Machine-learning estimates for known or invented materials (not calculations)

ML-r²SCAN+rVV10 run on Ge4Te3S [R3m] finished: directionally averaged lattice thermal conductivity κl at 300 K for a monoisotopic composition (Peierls–Boltzmann equation, r2SCAN) = 2.2 W/(m·K)
ML-r²SCAN+rVV10 run on Si3As2 [P63/mmc], at 300 K finished: κ_lat without phonon-isotope scattering = 46 W/(m·K)
ML-r²SCAN+U run on MgInRhO4 [Imma], absolute temperature 300 K finished: κ_lat without phonon-isotope scattering = 30 W/(m·K)
ML-r²SCAN+rVV10 run on Lu2In3P5 [P2_1/c], absolute temperature 300 K finished: κ_lat without phonon-isotope scattering = 2.4 W/(m·K)
ML-r²SCAN run on K2C3O3N3H [Cmcm] finished: directionally averaged lattice thermal conductivity κl at 300 K for a monoisotopic composition (Peierls–Boltzmann equation, r2SCAN) = 1.1 W/(m·K)
ML-r²SCAN run on SrMgRu2O8 [P-1], absolute temperature 300 K finished: κ_lat without phonon-isotope scattering = 1.5 W/(m·K)
ML-r²SCAN+rVV10 run on AgAuSiSe3 [Cc], temperature: 300 finished: directionally averaged lattice thermal conductivity κl at 300 K for a monoisotopic composition (Peierls–Boltzmann equation, r2SCAN) = 0.5 W/(m·K)
ML-r²SCAN run on Nb6V2ZnSn7O28 [P2_1/m], absolute temperature 300 K finished: κ_lat without phonon-isotope scattering = 1.3 W/(m·K)
ML-r²SCAN run on Y2WO6 [Pmn2_1] finished: directionally averaged lattice thermal conductivity κl at 300 K for a monoisotopic composition (Peierls–Boltzmann equation, r2SCAN) = 3.2 W/(m·K)
ML-r²SCAN+U run on FeMo2WO8 [R-3m], absolute temperature 300 K finished: κ_lat without phonon-isotope scattering = 10 W/(m·K)
ML-r²SCAN run on ordered Sr0.5Ca0.5F2 [P4/mmm], absolute temperature 300 K finished: κ_lat without phonon-isotope scattering = 6 W/(m·K)
ML-r²SCAN run on RbZnH3 [P6_3/mmc], temperature: 300 finished: directionally averaged lattice thermal conductivity κl at 300 K for a monoisotopic composition (Peierls–Boltzmann equation, r2SCAN) = 3 W/(m·K)